Estimated by a model fitted to DFT

cubic VTc (111) covered by orthorhombic PdSi (011); ML-predicted r²SCAN+rVV10; ideal work of separation 4.42 J m-2
tetragonal LaSF (001) covered by tetragonal InGaAs₂ (100) [zincblende (110)]; ML-predicted r²SCAN+rVV10; ideal work of separation 0.66 J m-2